Surrogate-model predictions

The (Li$_{\mathrm{i}}$ + In$_{\mathrm{Ga}}$) complex in zincblende gallium monophosphide was studied in surrogate hybrid DFT (HSE06), where its E$_{bind}$ for (In$_{\mathrm{Ga}}$-Li$_{\mathrm{i}}$)$^{+}$ formed from In$_{\mathrm{Ga}}^{0}$ + Li$_{\mathrm{i}}^{+}$ (positive means attraction) equals 0.06 eV.

The (Re$_{\mathrm{W}}$ + As$_{\mathrm{S}}$) complex in 2H-tungsten(IV) sulfide (space group No. 194) was studied in surrogate hybrid DFT (HSE06), where its E$_{bind}$ for (As$_{\mathrm{S}}$-Re$_{\mathrm{W}}$)$^{0}$ formed from As$_{\mathrm{S}}^{-}$ + Re$_{\mathrm{W}}^{+}$ (positive means attraction) equals 0.67 eV.

Within estimated hybrid DFT (HSE06), the (Mn$_{\mathrm{i}}$ + Al$_{\mathrm{Ga}}$) complex in wurtzite gallium mononitride (space group No. 186) is found to have an E$_{bind}$ for neutral pair from neutral constituents (positive means attraction) of 0.06 eV.

Nb on Si's site next to Sn on Si's site in alpha-quartz SiO2 (space group P3221) was studied in ML-hybrid DFT (HSE06), where its E$_{bind}$ for Fermi level at the valence band maximum (positive means attraction) equals 0.05 eV.

The (Cl$_{\mathrm{As}}$ + Ca$_{\mathrm{Ga}}$) complex in cubic gallium monoarsenide was studied in ML-hybrid DFT (HSE06), where its E$_{bind}$ for (Ca$_{\mathrm{Ga}}$-Cl$_{\mathrm{As}}$)$^{-}$ formed from Ca$_{\mathrm{Ga}}^{-}$ + Cl$_{\mathrm{As}}^{0}$ (positive means attraction) equals 0.79 eV.

Within surrogate hybrid DFT (HSE06), the (Br$_{\mathrm{Si}}$ + Ag$_{\mathrm{Si}}$) complex in elemental silicon-I is found to have an E$_{bind}$ for neutral pair from neutral constituents (positive means attraction) of 2.61 eV.

Within surrogate hybrid DFT (HSE06), Pt on C's site next to interstitial Mn in C (space group Fd-3m) is found to have an E$_{bind}$ for neutral pair from neutral constituents (positive means attraction) of 5.13 eV.

The (C$_{\mathrm{N}}$ + As$_{\mathrm{Si}}$) complex in β-trisilicon tetranitride was studied in ML-estimated hybrid DFT (HSE06), where its E$_{bind}$ for (As$_{\mathrm{Si}}$-C$_{\mathrm{N}}$)$^{2+}$ formed from As$_{\mathrm{Si}}^{+}$ + C$_{\mathrm{N}}^{+}$ (positive means attraction) equals -0.26 eV.

Within ML-estimated hybrid DFT (HSE06), Al on Ti's site next to Se on O's site in rutile TiO2 (space group P42/mnm) is found to have an E$_{bind}$ for (Al$_{\mathrm{Ti}}$-Se$_{\mathrm{O}}$)$^{5+}$ formed from Al$_{\mathrm{Ti}}^{+}$ + Se$_{\mathrm{O}}^{4+}$ (positive means attraction) of 1.35 eV.

The (Vac$_{\mathrm{Zr}}$ + C$_{\mathrm{O}}$) complex in monoclinic zirconium oxide (space group No. 14) was studied in surrogate hybrid DFT (HSE06), where its E$_{bind}$ for Fermi level in the middle of the gap (positive means attraction) equals 5.88 eV.

The (Vac$_{\mathrm{Zn}}$ + Te$_{\mathrm{O}}$) complex in indium gallium zinc oxide (space group No. 10) (an ordered alloy) was studied in ML-predicted hybrid DFT (HSE06), where its E$_{bind}$ for (Te$_{\mathrm{O}}$-Vac$_{\mathrm{Zn}}$)$^{4+}$ formed from Te$_{\mathrm{O}}^{3+}$ + Vac$_{\mathrm{Zn}}^{+}$ (positive means attraction) equals 4.98 eV.

The (Ge$_{\mathrm{Zn}}$ + F$_{\mathrm{O}}$) complex in B4 zinc monoxide was studied in surrogate hybrid DFT (HSE06), where its E$_{bind}$ for (F$_{\mathrm{O}}$-Ge$_{\mathrm{Zn}}$)$^{3+}$ formed from F$_{\mathrm{O}}^{+}$ + Ge$_{\mathrm{Zn}}^{2+}$ (positive means attraction) equals -1.32 eV.

The (In$_{\mathrm{Sn}}$ + Fe$_{\mathrm{Sn}}$) complex in romarchite (tin(II) oxide) was studied in ML-estimated hybrid DFT (HSE06), where its E$_{bind}$ for (Fe$_{\mathrm{Sn}}$-In$_{\mathrm{Sn}}$)$^{0}$ formed from Fe$_{\mathrm{Sn}}^{+}$ + In$_{\mathrm{Sn}}^{-}$ (positive means attraction) equals 0.28 eV.

Within estimated hybrid DFT (HSE06), the (Mn$_{\mathrm{i}}$ + In$_{\mathrm{Mg}}$) complex in magnesium monoxide (space group No. 225) is found to have an E$_{bind}$ for (In$_{\mathrm{Mg}}$-Mn$_{\mathrm{i}}$)$^{5+}$ formed from In$_{\mathrm{Mg}}^{+}$ + Mn$_{\mathrm{i}}^{4+}$ (positive means attraction) of -1.76 eV.

The (Ni$_{\mathrm{i}}$ + Ge$_{\mathrm{Al}}$) complex in wurtzite aluminium nitride (space group No. 186) was studied in surrogate hybrid DFT (HSE06), where its E$_{bind}$ for (Ge$_{\mathrm{Al}}$-Ni$_{\mathrm{i}}$)$^{2+}$ formed from Ge$_{\mathrm{Al}}^{+}$ + Ni$_{\mathrm{i}}^{+}$ (positive means attraction) equals -0.63 eV.

Within ML-estimated hybrid DFT (HSE06), the (Sn$_{\mathrm{Si}}$ + Mg$_{\mathrm{Si}}$) complex in 4H-carborundum is found to have an E$_{bind}$ for (Mg$_{\mathrm{Si}}$-Sn$_{\mathrm{Si}}$)$^{+}$ formed from Mg$_{\mathrm{Si}}^{+}$ + Sn$_{\mathrm{Si}}^{0}$ (positive means attraction) of -0.04 eV.

Within ML-predicted hybrid DFT (HSE06), C on Zn's site next to Cl on S's site in zinc-blende ZnS (space group F-43m) is found to have an E$_{bind}$ for (C$_{\mathrm{Zn}}$-Cl$_{\mathrm{S}}$)$^{-}$ formed from C$_{\mathrm{Zn}}^{2-}$ + Cl$_{\mathrm{S}}^{+}$ (positive means attraction) of 1.89 eV.

Ta on In's site next to Ti on In's site in bixbyite In2O3 (space group Ia-3) was studied in ML-predicted hybrid DFT (HSE06), where its E$_{bind}$ for (Ta$_{\mathrm{In}}$-Ti$_{\mathrm{In}}$)$^{3+}$ formed from Ta$_{\mathrm{In}}^{2+}$ + Ti$_{\mathrm{In}}^{+}$ (positive means attraction) equals -0.51 eV.

Within ML-estimated hybrid DFT (HSE06), Cd on Hf's site next to In on Hf's site in monoclinic HfO2 (space group P21/c) is found to have an E$_{bind}$ for Fermi level in the middle of the gap (positive means attraction) of -0.32 eV.

The (W$_{\mathrm{Ge}}$ + Si$_{\mathrm{Ge}}$) complex in rutile germanium oxide was studied in surrogate hybrid DFT (HSE06), where its E$_{bind}$ for neutral pair from neutral constituents (positive means attraction) equals 0.05 eV.

The (Mo$_{\mathrm{Al}}$ + Cl$_{\mathrm{O}}$) complex in alpha-aluminium oxide was studied in estimated hybrid DFT (HSE06), where its E$_{bind}$ for (Cl$_{\mathrm{O}}$-Mo$_{\mathrm{Al}}$)$^{2+}$ formed from Cl$_{\mathrm{O}}^{+}$ + Mo$_{\mathrm{Al}}^{+}$ (positive means attraction) equals -0.23 eV.

Within estimated hybrid DFT (HSE06), the (N$_{\mathrm{i}}$ + C$_{\mathrm{i}}$) complex in 2H-molybdenum(IV) sulfide is found to have an E$_{bind}$ for (C$_{\mathrm{i}}$-N$_{\mathrm{i}}$)$^{0}$ formed from C$_{\mathrm{i}}^{0}$ + N$_{\mathrm{i}}^{0}$ (positive means attraction) of 2.47 eV.

Be on Zn's site next to Ta on Zn's site in zinc-blende ZnSe (space group F-43m) was studied in ML-estimated hybrid DFT (HSE06), where its E$_{bind}$ for Fermi level in the middle of the gap (positive means attraction) equals 0.12 eV.

The (F$_{\mathrm{i}}$ + C$_{\mathrm{O}}$) complex in cassiterite (tin(IV) oxide) was studied in ML-predicted hybrid DFT (HSE06), where its E$_{bind}$ for (C$_{\mathrm{O}}$-F$_{\mathrm{i}}$)$^{3+}$ formed from C$_{\mathrm{O}}^{4+}$ + F$_{\mathrm{i}}^{-}$ (positive means attraction) equals 1.99 eV.